junction between Al0.25Ga0.75As0.5P0.5 and InP0.5As0.5, pseudomorphic on Si0.53125Ge0.46875(001) / ML-HSE06 with spin–orbit coupling (remark: this method failed a lab check) / electron barrier from the first layer into the second -0.58 eV